ML estimates for real and hypothetical materials (not first-principles results).

At the ML-r2SCAN level, K4W2O6S2·3H2O [C2/c] shows a ΔE_f of -1.67 eV atom⁻¹. At the ML-HSE06 + SOC level, Hg0.5625Zn0.4375Te/In0.625Al0.375Sb on In0.25Al0.75Sb(001) (remark: this method failed a lab check) shows a band offset CBM(In0.625Al0.375Sb) − CBM(Hg0.5625Zn0.4375Te) of 0.52 eV.